Estimates, from a fitted model

For each compound: ML-estimated forbidden gap [eV]; ML-estimated enthalpy of formation [eV/atom]
Fe5Pr3Se12 = 0.40, -1.07
Rb2Sn0.97C0.1I5.9 = 1.27, -0.95
Cr0.75Ru0.25H9Br3N3 = 2.10, -0.54
C16.3Te0.7H7F = 1.76, 0.07
Cu3Mo2S10SnW = 1.00, -0.64
EuBiW1.2Mo0.8O9 = 3.30, -2.35
Cs6Na3GaP4 = 1.02, -0.52
LiBr0.23I0.77 = 5.95, -1.50